{"compound": "Pt3Si contact to Ga2AsSb(001)", "method": "ML-r2SCAN meta-GGA", "interfacial energy σ [J/m^2]": 0.16}
{"compound": "Zr3Au contact to CdZnTe2(001)", "method": "ML-r2SCAN meta-GGA", "interfacial energy σ [J/m^2]": 0.04}
{"compound": "TiS on AlAs(001)", "method": "ML-r2SCAN meta-GGA", "interfacial energy σ [J/m^2]": 0.84}
{"compound": "TaNi2Ga on InGaAs2(110)", "method": "ML-r2SCAN meta-GGA", "interfacial energy σ [J/m^2]": 0.87}
{"compound": "IrO2 contact to ZnO(0001)", "method": "ML-r2SCAN meta-GGA", "interfacial energy σ [J/m^2]": 1.17}
{"compound": "ZrW2 contact to InGaP2(001)", "method": "ML-r2SCAN meta-GGA", "interfacial energy σ [J/m^2]": -0.30}
{"compound": "NiAs2 contact to 6H-SiC(0001)", "method": "ML-r2SCAN meta-GGA", "interfacial energy σ [J/m^2]": 1.67}
{"compound": "RuO2 contact to GaN(10-10)", "method": "ML-r2SCAN meta-GGA", "interfacial energy σ [J/m^2]": 0.25}